Neural-network predictions for known or invented materials

We ran ML-r2SCAN meta-GGA on Tb3Mn9AgRh4 [Im-3m] and found that its characteristic Debye temperature Θ is 313 K.